Estimates for ideal, clean interfaces

orthorhombic tin sesquisulfide (101)/cubic gallium phosphide (110) by surrogate r2SCAN+rVV10 -> ideal work of separation (W_sep) 0.36 J/m²
hexagonal Ta4AlC3(0001)/fcc copper(110) by surrogate r2SCAN+rVV10 -> ideal work of separation (W_sep) 3.86 J/m²